crystal; space group; case; functional; remark; formation energy at the VBM for charge state +1 [eV]
TiHf7O16; P1; dysprosium substituting for hafnium (Dy_Hf), under the most favorable growth conditions for the defect; ML-r2SCAN with HSE06 band edges; further charges may be stable; 1.57
Cd2TeSe; I-42d; indium substituting for cadmium (In_Cd), under the most favorable growth conditions for the defect; ML-r2SCAN+rVV10 with HSE06 band edges; further charges may be stable; -0.95
YPO4; I41/amd; native yttrium interstitial (Y_i), under the most favorable growth conditions for the defect; ML-r2SCAN with HSE06 band edges; further charges may be stable; 2.58
Ir4Sb9As3; R3; hydrogen interstitial (H_i), under the most favorable growth conditions for the defect; ML-r2SCAN with HSE06 band edges; further charges may be stable; 0.93
TiCaTeO6; P312; lanthanum substituting for calcium (La_Ca), under the most favorable growth conditions for the defect; ML-r2SCAN with HSE06 band edges; further charges may be stable; -2.80
A-type Dy2O3; -; hydrogen substituting for oxygen (H_O), under the most favorable growth conditions for the defect; ML-r2SCAN with HSE06 band edges; further charges may be stable; -2.62
BiInS3; Pnma; Tb on In's site, in the growth that favours it most; ML-r2SCAN+rVV10 with HSE06 band edges; further charges may be stable; 0.32
Zn2SiO4; I-42d; Li on Zn's site, in the growth that favours it most; ML-r2SCAN with HSE06 band edges; further charges may be stable; 1.98
MoLu2O6; P212121; native oxygen interstitial (O_i), under the most favorable growth conditions for the defect; ML-r2SCAN with HSE06 band edges; further charges may be stable; 0.98
Sn2O3; R-3; Au on O's site, in the growth that favours it most; ML-r2SCAN+rVV10 with HSE06 band edges; further charges may be stable; 1.44
ZrCaGeO5; P-1; lanthanum substituting for calcium (La_Ca), under the most favorable growth conditions for the defect; ML-r2SCAN with HSE06 band edges; further charges may be stable; -3.39
HfGe2O6; C2/c; iron substituting for hafnium (Fe_Hf), under the most favorable growth conditions for the defect; ML-r2SCAN with HSE06 band edges; further charges may be stable; 0.81
Ag3Ga2InS6; P-1; sulfur antisite on the indium site (S_In), under the most favorable growth conditions for the defect; ML-r2SCAN with HSE06 band edges; further charges may be stable; 1.24
MoPa2O8; P1; native oxygen interstitial (O_i), under the most favorable growth conditions for the defect; ML-r2SCAN with HSE06 band edges; further charges may be stable; 1.07
CdAs2; I4122; O on As's site, in the growth that favours it most; ML-r2SCAN with HSE06 band edges; further charges may be stable; 1.09
Li2CN2; I4/mmm; tantalum substituting for lithium (Ta_Li), under the most favorable growth conditions for the defect; ML-r2SCAN with HSE06 band edges; further charges may be stable; 2.59